Surrogate-model predictions

Crystal & Functional & Remark & Interfacial work of separation [J/m^2] \\
\hline
film of Zn (0001) on cuprite-structured Cu2O (111) & ML-predicted r2SCAN+rVV10 & this method failed a lab check: a work of adhesion's change between two substrates & 1.3 \\
film of Ni (001) on Sr-terminated cubic perovskite-structured SrVO3 (001) & ML-predicted r2SCAN+rVV10 & this method has passed no lab check, and failed one on pairs that react & 1.38 \\
film of Pt (111) on aluminium diboride-structured ScB2 (10−11) & ML-predicted r2SCAN+rVV10 & this method has passed no lab check, and failed one on pairs that react & 4.19 \\
monoclinic MoO2 (100)/LaRh2 (111) interface & ML-predicted r2SCAN+rVV10 & - & 2.11 \\
NbSi2 (10-10)/YB12 (110) interface & ML-predicted r2SCAN+rVV10 & - & 3.45 \\
HfIr3 (111)/PaIr3 (100) interface & ML-predicted r2SCAN+rVV10 & - & 5.08 \\
Er (0001)/cubic HfO2 (110) interface & ML-predicted r2SCAN+rVV10 & this method failed a lab check: work of separation & 2.32 \\
Ac (111)/Pt (100) interface & ML-predicted r2SCAN+rVV10 & - & 4.55 \\
film of Rh (111) on CuAl2-structured Ni2B (112) & ML-predicted r2SCAN+rVV10 & this method has passed no lab check, and failed one on pairs that react & 4.57 \\
Zr3Ge (100)/Hf3Ge (100) interface & ML-predicted r2SCAN+rVV10 & - & 4.43 \\
ferroelectric orthorhombic ZrO2 (100)/Y3TaO7 (010) interface & ML-predicted r2SCAN+rVV10 & - & 1.97 \\
Pd4S (100)/MoSe2 (0001) interface & ML-predicted r2SCAN+rVV10 & this method failed a lab check: work of separation & 1.16 \\
Yb (100)/CaO2 (001) interface & ML-predicted r2SCAN+rVV10 & this method failed a lab check: work of separation & 7.51 \\
Fm-3m CoSi2(111) on F-43m BP(111)B & ML-predicted r2SCAN+rVV10 & this method failed a lab check: work of separation & 2.33 \\
NiSb (10-11)/Rb2S3 (110) interface & ML-predicted r2SCAN+rVV10 & this method failed a lab check: work of separation & 0.92 \\
P4/mbm V3B2(100) on Pmmm KAuO2(010) & ML-predicted r2SCAN+rVV10 & this method failed a lab check: work of separation & 2.35 \\